Surrogate-model predictions

## Pm-3m HoMg(110) on P6322 Ni3N(11-21)
ML-r2SCAN+rVV10 results
W_sep: 3.68 J/m^2

## Fm-3m TiC(100) on Cmcm Zr3AlN(021)
ML-r2SCAN+rVV10 results
W_sep: 3.39 J/m^2

## hexagonal ZnS (10-10) [4H polytype]/MgH2 (110) stack
ML-r2SCAN+rVV10 results
W_sep: 0.59 J/m^2

## P6/mmm YCu5(10-10) on P63/mmc Nb2GaC(0001)
ML-r2SCAN+rVV10 results
W_sep: 3.63 J/m^2

## TlF3 (010)/NiO (100) stack
ML-r2SCAN+rVV10 results
W_sep: 1.49 J/m^2

## LiF (100)/ZnGeAs2 (100) stack
ML-r2SCAN+rVV10 results
W_sep: 0.16 J/m^2

## interface between Co (0001) and Nb2C (01−11)
ML-r2SCAN+rVV10 results
remark: this method has passed no lab check, and failed one on pairs that react
W_sep: 3.96 J/m^2

## NdSe (100)/HfIr3 (100) stack
ML-r2SCAN+rVV10 results
W_sep: 3.1 J/m^2

## Mo3Si (110)/Rb2Se (111) stack
ML-r2SCAN+rVV10 results
remark: this method failed a lab check: work of separation
W_sep: 0.96 J/m^2

## LaMg (100)/YbIn (100) stack
ML-r2SCAN+rVV10 results
W_sep: 2.13 J/m^2

## CuAu (001)/Ti2O (10-10) stack
ML-r2SCAN+rVV10 results
W_sep: 4.19 J/m^2

## Fm-3m YH2(111) on F-43m GaN(111)A
ML-r2SCAN+rVV10 results
remark: this method failed a lab check: work of separation
W_sep: 2.81 J/m^2

## interface between AgMg (110) and SrO (110)
ML-r2SCAN+rVV10 results
remark: this method failed a lab check: a work of adhesion's change between two substrates
W_sep: 1.37 J/m^2

## Ru2Si (001)/CaSO4 (010) stack
ML-r2SCAN+rVV10 results
remark: this method failed a lab check: work of separation
W_sep: 0.35 J/m^2

## Pm-3m ZrIr3(111) on Pm-3m CuAu3(100)
ML-r2SCAN+rVV10 results
W_sep: 3.62 J/m^2

## TiRu (110)/Fe3C (010) stack
ML-r2SCAN+rVV10 results
W_sep: 4.35 J/m^2